# Properties predicted by machine learning for materials that may not exist

With ML-r2SCAN+rVV10, we obtain for RbNdI4 (P2/m) an E_f of -1.66 eV atom⁻¹.

Calculations on the Ba2Ta2S7 (191) surface (Cmcm) with ML-DFT-PBEsol yield an ionization potential (IP) of 5.32 eV.

Calculations on antifluorite K2Te (111) with a cubic ScAs (100) overlayer with ML-r2SCAN+rVV10 with HSE06 band edges (remark: this method failed a lab check) yield an electron Schottky barrier of 1.68 eV.

Calculations on amorphous SiO2/HfO2 with a mixed-oxide dipole layer (50% Li, 50% Mg) with ML-DFT-r2SCAN (remark: a learned potential made the glass; this method failed a lab check; the HfO2 is largely crystalline) yield a shift in threshold voltage of -0.658 V.

Calculations on the BaNa2Te2 (010) surface (Pnma) with ML-DFT-r2SCAN yield an ionization potential (IP) of 4.39 eV.

Calculations on the CdNiSe2 (112) surface (P-4m2) with an ML model of the study of adsorption in HSE06 (starting from r2SCAN+rVV10's structures) yield an energy of adsorption of CO from the Heyd–Scuseria–Ernzerhof (HSE06) functional of -0.77 eV.

With ML-DFT-r2SCAN, we obtain for the Pt host with Co solute at T = 600 K a Gibbs free energy of grain boundary segregation of 0.05 eV.

Calculations on a neutral Ca vacancy in CaNb2O4 (Pbcm) (Ca-rich) with ML-DFT-r2SCAN yield an E_form of 3.74 eV.

With ML-HSE06+SOC, we obtain for the interface of Al0.125Ga0.875As0.125P0.875 with Si, coherently strained to (001)-oriented GaAs (remark: this method failed a lab check) a conduction band discontinuity ΔE_c (positive if higher in Si) of -0.63 eV.

With ML-DD-RSH-CAM, we obtain for Al_Zn in ordered Cd0.2Zn0.8Se (R3m) (remark: further charges may be stable) an E(0/+1) - E_VBM of 2.51 eV.

With ML-r2SCAN+rVV10, we obtain for amorphous In49Ge34W17 oxide (remark: a learned potential made the glass) a Young's modulus E of 79 GPa.

With ML-HSE06+SOC, we obtain for the interface of ZnSeTe (Te content 31.25%) with In0.625Al0.3125Ga0.0625P, coherently strained to (001)-oriented GaP (remark: this method failed a lab check) a conduction band discontinuity ΔE_c (positive if higher in In0.625Al0.3125Ga0.0625P) of -0.13 eV.

Calculations on the crystalline Cr3Al/HfO2 interface with ML-DFT-r2SCAN (remark: a learned potential made the glass) yield a work of separation with slabs frozen at the interface geometry of 2.73 J m-2.

With ML-DFT-r2SCAN, we obtain for Pd2MoO4 (Fddd) a high-frequency relative permittivity of 7.30.

Calculations on a-SiAlON (26.4 at.% Si, 13 at.% Al, 37.6 at.% O and 23.1 at.% N) with an ML model of a learned potential yield a density ρ of 2.74 g/cm^3.

With ML-r2SCAN, quasi-harmonic to first order, we obtain for Te3SiN2 (P63/mmc) a direction-averaged linear expansion coefficient α_L(300 K) computed with the r2SCAN functional of 15.1 ×10⁻⁶ K⁻¹.

With ML-r2SCAN+rVV10, we obtain for Na2MgBr4 (I4/mmm) a conduction-band effective mass of 0.33 mₑ.

Calculations on an YC2/BAs (001) Schottky contact with ML-DFT-r2SCAN yield an interface energy per unit area of -0.12 J m-2.

With ML-r2SCAN with HSE06's shift, we obtain for amorphous hafnium silicon aluminum tantalum oxide (Si/(Hf+Si+Al+Ta) = 0.36, Al/(Hf+Si+Al+Ta) = 0.11, Ta/(Hf+Si+Al+Ta) = 0.11) (remark: a learned potential made the glass; this method failed a lab check) a predicted Tauc-plot optical bandgap of 5.38 eV.

With ML-r2SCAN+rVV10, we obtain for BaP (C2/m) a predicted band gap of 0.45 eV.

With ML-DD-RSH-CAM, we obtain for V_O in KY(SeO3)2 (Pnma) (remark: further charges may be stable) an E(0/+1) - E_VBM of 3.42 eV.

Calculations on RbNaS (P4/nmm) with ML-DFT-HSE06 yield a high-frequency relative permittivity of 3.28.

Calculations on monolayer BiOCl on AuIn2(111) with ML-r2SCAN+rVV10 yield an unrelaxed interfacial cleavage energy of 0.27 J m-2.

Calculations on monolayer MoSe2 on Pd(100) with ML-r2SCAN+rVV10 yield an unrelaxed interfacial cleavage energy of 1.46 J m-2.

With ML-r2SCAN+rVV10 with HSE06 band edges, we obtain for Fm-3m PbSe(111) on C2/m Al2O3(100) a valence band discontinuity ΔE_v (positive if higher in PbSe) of 3.91 eV.

With ML-DFT-r2SCAN, we obtain for the (0001) surface of Ti8C3N2 (R-3m) a workfunction of 4.77 eV.

With ML-r2SCAN+rVV10 with HSE06 band edges, we obtain for 1L-ZrNCl supported on Rh (111) (remark: this method failed a lab check) an electron Schottky barrier of 0.25 eV.

Calculations on Ta2NbCo3Si3 (Amm2) with ML-DFT-r2SCAN yield a predicted band gap of 0.00 eV.

With ML-DFT-r2SCAN, we obtain for neutral V_N in FeAl2N3 (P-4m2) (N-rich) an E_form of 3.25 eV.

With an ML model of a dielectric-dependent hybrid+SOC, we obtain for β-Al0.5In0.25Ga1.25O3/β-Al1.5Ga0.5O3 on β-Ga2O3(−201) (remark: this method failed a lab check) a valence band discontinuity ΔE_v (positive if higher in β-Al0.5In0.25Ga1.25O3) of 0.52 eV.

Calculations on an Ir/4H-SiC (0001) Schottky contact with ML-DFT-r2SCAN yield an interface energy per unit area of 0.08 J m-2.

Calculations on a-Hf-Ti-Zr-Si-O (cation ratio Hf:Ti:Zr:Si = 47:33:14:6) with ML-DFT-r2SCAN (remark: a learned potential made the glass) yield a static relative permittivity of 21.0.